{"formula": "Ru3Rh/amorphous HfO2", "xc": "ML-r2SCAN meta-GGA", "remark": "a learned potential made the glass; this method failed a lab check", "effective work function [eV]": 4.45}
{"formula": "Cr3Mg/amorphous SiO2", "xc": "ML-r2SCAN meta-GGA", "remark": "a learned potential made the glass; this method failed a lab check", "effective work function [eV]": 3.42}
{"formula": "Sc3Sr/amorphous SiO2", "xc": "ML-r2SCAN meta-GGA", "remark": "a learned potential made the glass; this method failed a lab check", "effective work function [eV]": 2.89}
{"formula": "ReTi/amorphous Al2O3, with 7 O/nm² at the interface", "xc": "ML-r2SCAN meta-GGA", "remark": "a learned potential made the glass; this method failed a lab check", "effective work function [eV]": 4.30}